Source of all values: a machine-learned model estimating the named method's output, not calculations or measurements. Some random noise has been added.

System: the Co interstitial bound to a vacancy decorated with four Ga on adjacent substitutional sites in silicon; functional: estimated HSE06; attachment energy (one extra neutral interstitial joining a neutral cluster, positive if bound): 2.02 eV.
For the first-neighbour pair formed by S at a site normally held by Si and an interstitial N atom in silicon, estimated HSE06 gives the neutral-state binding energy as about 1.3 eV.
[estimated HSE06] The neutral-pair binding energy for a defect pair in silicon with Cl on the Si sublattice next to Br substituting for Si is 2.80 eV.
The estimated HSE06 result for the binding energy (separated minus paired, all defects neutral) of a pair of adjacent defects in Ge (Fd-3m) comprising substitutional Sn and substitutional Na is 0.6 eV.
Next is a single Sc interstitial bound to a complex of one vacancy and two Al on adjoining lattice sites in silicon, where estimated HSE06 puts the attachment energy (one extra neutral interstitial joining a neutral cluster, positive if bound) at about 2.3 eV.
Estimated HSE06 | the nearest-neighbour pair of one In atom in place of a host Ge atom and an extra Hf atom between lattice sites in Ge (Fd-3m) | pair binding energy (energy of the isolated neutral defects minus that of the neutral pair) | 1.49 eV
Applied to Na substituting for Si adjacent to La at a site normally held by Ge in SiGe, estimated HSE06 gives the binding energy (drop in energy from two distant neutral defects to one neutral pair) as 2.6 eV.
